formula  functional  remark  hole barrier from the first layer into the second [eV]
interface of Al0.625Ga0.375As0.5625P0.4375 with In0.3125Al0.375Ga0.3125As0.8125P0.1875 grown on GaAs(001)  ML-HSE06 + SOC  this method failed a lab check  -0.31
interface of In0.1875Ga0.8125As0.3125Sb0.6875 with AlSb grown on Al0.3125Ga0.6875Sb(110)  ML-HSE06 + SOC  this method failed a lab check  0.33
interface of AlP with GaAs0.375P0.625 grown on GaAs(001)  ML-HSE06 + SOC  this method failed a lab check  -0.74
interface of Si0.0625Ge0.9375 with Si0.875Ge0.125 grown on Sn(001)  ML-HSE06 + SOC  this method failed a lab check  0.37